ML estimates for materials that may not exist:

- amorphous Si:H (19 at.% H, density 2.238 g/cm³): ML-r²SCAN+rVV10 (remark: a learned potential made the glass) Young's modulus 98 GPa
- B22Ge3Na4 [P-3m1]: ML-r2SCAN electronic part of the relative permittivity (ε_el) 6.8